At the ML-r²SCAN+rVV10 level, the (151) surface of Sr3SnS4 [Cmmm] shows an E_surf of 0.49 J/m².
At the ML-r²SCAN+rVV10 level, amorphous Sn28Ge7Te65 (remark: a learned potential made the glass) shows a Young's modulus E of 23.7 GPa.
According to ML-r²SCAN, LiMg₂ [I4/mmm] has a formation energy per atom of -0.01 eV atom⁻¹.
According to ML-r²SCAN with HSE06 band edges, YPd₃/Ge (110) (remark: this method failed a lab check) has an electron Schottky barrier of 0.58 eV.
According to ML-r²SCAN+rVV10 with HSE06 band edges, a K₂PdCl₄ (100) (P4/mmm)/GeTe (111) (Fm3̄m) stack has a valence-band offset (film minus the substrate) of -2.08 eV.
At the ML-PBEsol with spin–orbit coupling level, BaOMg₂ [Cmcm] shows a bulk resistivity at room temperature of 36.6 μΩ·cm.
At the ML-r²SCAN level, BaYCuO₃ (100) [Cmcm] shows a valence band maximum below the vacuum level of 3.36 eV.
According to ML-r²SCAN+rVV10, amorphous Co51B38Sr11 oxide (remark: a learned potential made the glass) has an energy of formation ΔEf of -2.21 eV atom⁻¹.
At the ML-HSE06 with spin–orbit coupling level, the In₀.₀₆₂₅Ga₀.₉₃₇₅As₀.₇₅P₀.₂₅/Al₀.₉₃₇₅Ga₀.₀₆₂₅As₀.₈₁₂₅P₀.₁₈₇₅ heterojunction, coherently strained to (001)-oriented AlAs₀.₇₅Sb₀.₂₅ (remark: this method failed a lab check) shows a valence-band offset (first layer minus the second layer) of 0.52 eV.
At the ML-HSE06 with spin–orbit coupling level, the InAs₁₋ₓPₓ (x = 0.1875)/In₀.₇₅Al₀.₂₅As₀.₉₃₇₅P₀.₀₆₂₅ heterojunction, coherently strained to (001)-oriented InP (remark: this method failed a lab check) shows a conduction-band offset (second layer minus the first layer) of 0.29 eV.
According to ML-HSE, CaSi2O4 [I41/amd] has an ion-clamped dielectric constant of 3.02.
At the ML-RPBE level, Zr₆Al₂NiIr₆Rh₆ (0001) [P3] shows a RPBE-calculated hydrogen adsorption energy ΔE_H* of -0.59 eV.